Estimates for ideal, clean interfaces

We ran ML-estimated r2SCAN+rVV10 on P-6m2 MoP(10-10) on Fm-3m Rb2O(110) (remark: this method failed a lab check: work of separation) and found that its work of separation is 1.38 J/m².
When P4/nmm HfSiS(001) on R-3m PdCoO2(01-15) is calculated with ML-estimated r2SCAN+rVV10, the work of separation is 1.71 J/m².
We ran ML-estimated r2SCAN+rVV10 on Ga(010)/Sr-terminated SrHfO3(101) (remark: this method failed a lab check: a work of adhesion's change between two substrates) and found that its work of separation is 0.91 J/m².
We ran ML-estimated r2SCAN+rVV10 on PtCoO2(01-12) on NiGe(101) and found that its work of separation is 2.45 J/m².